Wherever a method is named below, the value is a machine-learned estimate of what it would give, not a calculation or measurement. Some random noise has been added.

Note on monolayer WSe2 with substitutional Pd on the W site sitting right next to the V_Se defect: binding energy (separated minus paired, all defects neutral) with ML-HSE06 is about 1.5 eV.
[ML-HSE06] The pairwise binding energy for Ag occupying one Zn site and Y at a site normally held by Zn side by side in ZnS (F-43m) (remark: all defects neutral) is about 3.22 eV.
Here the neutral binding energy (referenced to the two isolated neutral defects, positive if pairing is favoured) for CaF2 (Fm-3m) containing a single As atom replacing F and an interstitial Hf atom as nearest neighbours is given by ML-HSE06 as 6.4 eV.
With the ML-HSE06 functional, the pair binding energy (energy of the isolated neutral defects minus that of the neutral pair) for ZrO2 with the Ni-on-Zr substitution sitting right next to a single Pt interstitial works out to 5.2 eV.
